Surrogate-model predictions

{"compound": "hafnon (hafnium orthosilicate)", "system": "Ba–O defect pair (Ba(Si)–O(i))", "method": "ML-estimated HSE06 hybrid DFT", "binding energy of the complex (positive means attraction) for Ba(Si)^{-} + O(i)^{0} → (Ba(Si)-O(i))^{-} [eV]": 1.48}
{"compound": "monoclinic hafnium dioxide", "space_group": "P21/c", "system": "Fe–S defect pair (Fe(Hf)–S(O))", "method": "ML-HSE06 hybrid DFT", "binding energy of the complex (positive means attraction) for Fe(Hf)^{-} + S(O)^{2+} → (Fe(Hf)-S(O))^{+} [eV]": 1.58}
{"compound": "wurtzite aluminum nitride", "space_group": "P63mc", "system": "As–Na defect pair (As(Al)–Na(i))", "method": "ML-predicted HSE06 hybrid DFT", "binding energy of the complex (positive means attraction) for neutral pair from neutral constituents [eV]": 1.73}
{"compound": "c-indium sesquioxide", "system": "Sn–N defect pair (Sn(In)–N(i))", "method": "ML-HSE06 hybrid DFT", "binding energy of the complex (positive means attraction) for Sn(In)^{+} + N(i)^{0} → (Sn(In)-N(i))^{+} [eV]": 0.1}
{"compound": "m-zirconium oxide", "system": "Sn–vacancy defect pair (Sn(Zr)–V(O))", "method": "estimated HSE06 hybrid DFT", "binding energy of the complex (positive means attraction) for Sn(Zr)^{0} + V(O)^{2+} → (Sn(Zr)-V(O))^{2+} [eV]": 0.42}
{"compound": "c-silicon", "system": "Li–Si defect pair (Li(i)–Si(i))", "method": "ML-estimated HSE06 hybrid DFT", "binding energy of the complex (positive means attraction) for Li(i)^{+} + Si(i)^{0} → (Li(i)-Si(i))^{+} [eV]": 0.66}
{"compound": "zinc-blende GaAs", "space_group": "F-43m", "system": "C on As's site next to Hf on Ga's site", "method": "surrogate HSE06 hybrid DFT", "binding energy of the complex (positive means attraction) for C(As)^{-} + Hf(Ga)^{+} → (C(As)-Hf(Ga))^{0} [eV]": 0.5}
{"compound": "low quartz (silicon dioxide)", "system": "As–K defect pair (As(Si)–K(i))", "method": "estimated HSE06 hybrid DFT", "binding energy of the complex (positive means attraction) for neutral pair from neutral constituents [eV]": 4.86}
{"compound": "4H-silicon carbide", "system": "Cl–Mn defect pair (Cl(C)–Mn(i))", "method": "ML-estimated HSE06 hybrid DFT", "binding energy of the complex (positive means attraction) for neutral pair from neutral constituents [eV]": 1.48}
{"compound": "wurtzite gallium(III) nitride", "space_group": "P63mc", "system": "Cd–Hf defect pair (Cd(Ga)–Hf(Ga))", "method": "ML-HSE06 hybrid DFT", "binding energy of the complex (positive means attraction) for neutral pair from neutral constituents [eV]": 3.29}
{"compound": "cubic yttrium(III) oxide", "space_group": "Ia-3", "system": "Nb–P defect pair (Nb(Y)–P(O))", "method": "ML-HSE06 hybrid DFT", "binding energy of the complex (positive means attraction) for Nb(Y)^{2+} + P(O)^{3+} → (Nb(Y)-P(O))^{5+} [eV]": -0.53}